Rough figures, taken from calculations and perturbed at random

| formula | space group | case | functional | remark | result |
|---|---|---|---|---|---|
| SnO | P4/nmm | vanadium migration by the interstitial mechanism, tetragonal, charge +2, unpaired electrons: 3 | approximate r²SCAN | - | Em in the (0 0 1) plane 1.35 eV |
| NiSi2 | Fm-3m | Nb migration by the vacancy mechanism, fluorite-type, on Ni's site, paired with a vacancy of Ni | approximate r2SCAN | The r2SCAN search in 96 sites also met a path whose top is at only about 2.6 eV | hopping barrier for long-range diffusion (in all three dimensions) 3.32 eV |
| GeO2 | - | Hf on interstitial sites with charge +2, α-quartz | approximate r2SCAN | The program warned of excitonic_instability at the lowest form or on the highest hop, so an electronic state may not be the lowest; At the highest saddle the closed shell isn't the lowest electronic state | diffusion barrier (along [0 0 1]) 2.22 eV |
| Y3Al5O12 | Ia-3d | In on interstitial sites with charge +3, garnet | approximate r2SCAN | - | kinetic barrier to long-range diffusion (in all three dimensions) 1.29 eV |
| WS2 | - | vacancy-assisted Se on S sites (with V_S) carrying total charge 0, bulk 2H | approximate HSE06 | At the highest saddle the closed shell isn't the lowest electronic state; If the spin changes on the way, to 2 unpaired electrons, the barrier in r2SCAN could be as low as 3.18 eV; If the spin changes on the way, to 2 unpaired electrons, the barrier in HSE06 could be as low as 3.23 eV | migration enthalpy (within the (0 0 1) plane) 3.62 eV |
| WSe2 | P63/mmc | interstitial Zn diffusion, bulk 2H, charge 0 | approximate HSE06 | - | migration energy (within the (0 0 1) plane) 1.12 eV |
| CdTe | - | diffusing Cr interstitials in charge state +1, zinc-blende, unpaired electrons: 5 | approximate HSE06 | The lowest form's or the saddle's largest moves, in the smaller cell and then in HSE06, add up to over 0.8 Å, so HSE06's value is less sure | migration barrier (in all three dimensions) 0.59 eV |
| ZrSiO4 | - | interstitial Cu in the +2 charge state, zircon-type, unpaired electrons: 1 | approximate r2SCAN | - | energy barrier for diffusion (excluding formation) (along [0 0 1]) 0.36 eV |
| SrTiO3 | I4/mcm | Li migration by the interstitial mechanism, tetragonal, charge +1 | approximate r2SCAN | - | energy barrier for diffusion (excluding formation) (in all three dimensions) 0.41 eV |
| bixbyite Y2O3 | - | Pt atom at an interstitial site carrying total charge +2 | approximate r2SCAN | - | kinetic barrier to long-range diffusion (in all three dimensions) 1.21 eV |
| TiO2 | - | diffusing Au interstitials in the +3 charge state, anatase | approximate r2SCAN | - | migration energy (in all three dimensions) 1.58 eV |
| Ge | Fd-3m | mobile interstitial Cu, q = +1, diamond-cubic | approximate r2SCAN | The lowest form's or the saddle's largest moves, in the smaller cell and then in HSE06, add up to over 0.8 Å, so HSE06's value is less sure | migration barrier (in all three dimensions) 0.02 eV |
| HfO2 | P21/c | migration of interstitial P, monoclinic, charge -1 | approximate HSE06 | - | migration barrier (within the (1 0 0) plane) 1.57 eV |
| α-quartz SiO2 | - | substitutional C on the O sublattice diffusing with a O vacancy in charge state -2 | approximate r2SCAN | The r2SCAN search in the smaller supercell gave a path whose top lies 0.4 eV above this path's highest saddle in that same cell; In r2SCAN a form with the empty site further from the guest, or the host further rearranged, lies up to 0.8 eV below the lowest compact form; The r2SCAN search in 72 sites also met a path whose top is at only about 4.2 eV; The lowest form's or the saddle's largest moves, in the smaller cell and then in HSE06, add up to over 0.8 Å, so HSE06's value is less sure | migration barrier (along [0 0 1]) 4.41 eV |
| GaP | F-43m | Ta migration by the interstitial mechanism, zinc-blende, charge 0, unpaired electrons: 1 | approximate r2SCAN | The search reached its limit of time before it had tried every likely hop, so a lower path is likelier than usual; If the spin changes on the way, to 3 unpaired electrons, the barrier in r2SCAN could be as low as 1.66 eV; If the spin changes on the way, to 3 unpaired electrons, the barrier in HSE06 could be as low as 1.70 eV | migration barrier (in all three dimensions) 1.85 eV |
| hexagonal La2O3 | - | Mn_int^+3, unpaired electrons: 4 | approximate r2SCAN | The lowest form's or the saddle's largest moves, in the smaller cell and then in HSE06, add up to over 0.8 Å, so HSE06's value is less sure | long-range migration barrier (within the (0 0 1) plane) 1.23 eV |
| ZnO | - | Cu(i)(+1), wurtzite | approximate r2SCAN | - | long-range migration barrier (within the (0 0 1) plane) 1.03 eV |
| MoS2 | - | interstitial Cu atoms with charge +1, bulk 2H | approximate r2SCAN | - | hopping barrier for long-range diffusion (within the (0 0 1) plane) 0.76 eV |
| β-Si3N4 | - | diffusing Al interstitials in the +1 charge state | approximate r2SCAN | - | activation energy for migration (along [0 0 1]) 0.16 eV |
| GaN | P63mc | interstitial Sb carrying total charge -1, wurtzite | approximate r2SCAN | In r2SCAN a form with the displaced host atom further from the guest, or the host further rearranged, lies up to 0.3 eV below the lowest compact form | diffusion barrier (within the (0 0 1) plane) 1.96 eV |
| BeO | P63mc | Na on the Be site paired with a Be vacancy in the -3 charge state, wurtzite | approximate r2SCAN | The guest and the vacancy have formal charges of one sign, so they may repel, and be kept together only by the definition | rate-limiting migration barrier (within the (0 0 1) plane) 2.07 eV |
| SnO2 | - | mobile interstitial Be carrying total charge +2, rutile | approximate r2SCAN | - | hopping barrier for long-range diffusion (along [0 0 1]) 0.78 eV |
| zinc-blende ZnSe | - | Li on the Zn site paired with a Zn vacancy [-3] | approximate r2SCAN | The guest and the vacancy have formal charges of one sign, so they may repel, and be kept together only by the definition | migration enthalpy (in all three dimensions) 1.4 eV |
| α-Al2O3 | - | interstitially diffusing Sn with charge +4 | approximate r2SCAN | 1 of the search's elastic bands or relaxations gave no result, which could hide a lower path; In r2SCAN a form with the displaced host atom further from the guest, or the host further rearranged, lies up to 0.4 eV below the lowest compact form | long-range migration barrier (in all three dimensions) 3.94 eV |
| BAs | - | -3 state of La(B) diffusing via V(B), zinc-blende | approximate HSE06 | - | rate-limiting migration barrier (in all three dimensions) 3.33 eV |
| GaAs | - | Se on As moving with a neighbouring V_As carrying total charge -2, zinc-blende | approximate r2SCAN | - | migration enthalpy (in all three dimensions) 2.8 eV |
| Co | P63/mmc | vacancy-mediated Ru diffusion, hcp, on Co's site, paired with a vacancy of Co | approximate r2SCAN | - | migration barrier (in all three dimensions) 0.67 eV |
| Si | Fd-3m | +2 state of Zn atom at an interstitial site, diamond-cubic | approximate HSE06 | - | migration enthalpy (in all three dimensions) 0.38 eV |
| AlN | P63mc | Ca migration by the interstitial mechanism, wurtzite, charge +2 | approximate r2SCAN | - | migration barrier (within the (0 0 1) plane) 0.11 eV |
| bulk hexagonal BN | - | +1 state of diffusing In interstitials | approximate r2SCAN | - | migration barrier (within the (0 0 1) plane) 0.42 eV |
| AlAs | F-43m | B migration by the vacancy mechanism, zinc-blende, on Al's site, paired with a vacancy of Al, charge -3 | approximate r2SCAN | The lowest form's or the saddle's largest moves, in the smaller cell and then in HSE06, add up to over 0.8 Å, so HSE06's value is less sure | kinetic barrier to long-range diffusion (in all three dimensions) 2.41 eV |
| In2O3 | - | Ar atom at an interstitial site in charge state 0, bixbyite | approximate HSE06 | - | kinetic barrier to long-range diffusion (in all three dimensions) 2.3 eV |